Values estimated by a neural network for known or invented materials (not calculations):

We ran ML-DFT (r2SCAN) on Ge4PdSr2Zn3 in P-4m2 and found that its reflectivity at 633 nm is 49.5 %.
When AuInZr in P-62m is calculated with ML-DFT (r2SCAN), the √⟨v_F²⟩ is 2.34 ×10⁵ m/s.